Estimated by a model fitted to DFT

## rutile SnO2, nearest-neighbor pair of an extra, interstitial Ni atom and Na at a Sn site
estimated HSE06 results
remark: shallow levels aren't counted
transition level above valence band (+1/0): 1.19 eV

## monoclinic ZrO2, single Te atom replacing O adjacent to one O atom in place of a host Zr atom
ML-predicted HSE06 results
remark: shallow levels aren't counted
transition level above valence band (-2/-3): 4.35 eV

## 2H-WS2 (P63/mmc), complex of substitutional Al on the W sublattice and a K_i interstitial
ML-estimated HSE06 results
remark: shallow levels aren't counted
position of the 0/-1 level above the VBM: 0.18 eV

## Hf0.5Zr0.5O2 in hafnia's polar orthorhombic form, with Hf and Zr in alternate (001) planes, Fe_Zr-Ti_Hf complex
estimated HSE06 results
remark: shallow levels aren't counted
transition level above valence band (0/-1): 1.19 eV

## MgO (Fm-3m), complex of a Nb atom occupying a Mg site and a missing O atom
surrogate HSE06 results
remark: shallow levels aren't counted
ε(0/-1) referenced to the valence band edge: 6.27 eV

## fluorite CeO2, In_Ce-Te_O complex
ML-predicted HSE06 results
remark: shallow levels aren't counted
+3/+1 level, VBM-referenced: 1.22 eV

## wurtzite AlN (P63mc), complex of Fe occupying one Al site and Sc occupying one Al site at nearest-neighbour separation
ML-predicted HSE06 results
remark: shallow levels aren't counted
energy of the +1/0 transition above the valence band top: 0.49 eV

## InGaZnO4 (P2/m), Cd on Ga's site next to Zr on Ga's site, an ordered alloy
ML-predicted HSE06 results
remark: shallow levels aren't counted
transition level above valence band (+1/0): 0.31 eV

## sinoite (Si2N2O), Te_N-Cu_i pair
ML-predicted HSE06 results
remark: shallow levels aren't counted
thermodynamic charge transition level (+3/+2) from the valence band: 0.06 eV

## cubic BN, lithium atom occupying a boron site next to a vacancy on the boron site
ML-HSE06 results
remark: shallow levels aren't counted
location of ε(-1/-2) above the valence band edge: 2.4 eV

## beta-Ga2O3 (C2/m), As occupying one Ga site paired with one Zr atom in place of a host Ga atom at nearest-neighbour distance
estimated HSE06 results
remark: shallow levels aren't counted
thermodynamic charge transition level (+3/+1) from the valence band: 2.49 eV

## alpha-quartz SiO2, interstitial K next to interstitial O
estimated HSE06 results
remark: shallow levels aren't counted
transition level for 0/-1 relative to the VBM: 3.25 eV

## In0.5Ga0.5As, with In and Ga in alternate (001) planes (the real alloy is mostly random), Si on In's site next to interstitial Be
ML-predicted HSE06 results
remark: shallow levels aren't counted
+3/+1 level, VBM-referenced: 0.31 eV

## wurtzite BeO (P63mc), Cu_Be substitution beside calcium on the beryllium site
estimated HSE06 results
remark: shallow levels aren't counted
+2/+1 level, VBM-referenced: 0.02 eV

## alpha-Al2O3 (R-3c), Na on Al's site next to Sn on Al's site
estimated HSE06 results
remark: shallow levels aren't counted
+1/0 level, VBM-referenced: 0.87 eV

## monoclinic HfO2 (P21/c), Cd substituting for Hf and the V_Hf defect on neighbouring sites
surrogate HSE06 results
remark: shallow levels aren't counted
(0/-1) level measured from the valence band maximum: 1.26 eV